Rough figures, taken from calculations and perturbed at random

{"compound": "β-Ga2O3", "space_group": "C2/m", "system": "F on O's site next to a vacancy of O", "method": "approximate HSE06", "binding energy (Fermi level at the host's own trapped hole's level, isolated defects minus complex) [eV]": -0.55}
{"compound": "baddeleyite-type HfO2", "system": "Si_Hf–W_Hf complex", "method": "approximate HSE06", "binding energy (Si_Hf′ + W_Hf′ ⇌ (Si_Hf-W_Hf)′′, isolated defects minus complex) [eV]": -0.29}
{"compound": "Si", "system": "N_Si–O_i complex", "method": "approximate HSE06", "binding energy (N_Si× + O_i× ⇌ (N_Si-O_i)×, isolated defects minus complex) [eV]": 1.29}
{"compound": "4H-SiC", "system": "As_Si–V_Si complex", "method": "approximate HSE06", "remark": "As_Si–v_Si can rearrange into a lower defect; v_Si can rearrange into a lower defect", "binding energy (As_Si• + V_Si′′ ⇌ (As_Si-V_Si)′, isolated defects minus complex) [eV]": 1.03}
{"compound": "Ga1 N1", "system": "C_N–O_N complex", "method": "approximate HSE06", "binding energy (C_N× + O_N• ⇌ (C_N-O_N)•, isolated defects minus complex) [eV]": 0.07}
{"compound": "alpha-quartz SiO2", "space_group": "P3_221", "system": "V_O–V_O complex", "method": "approximate HSE06", "binding energy (V_O′ + V_O× ⇌ (V_O-V_O)′, isolated defects minus complex) [eV]": 0.64}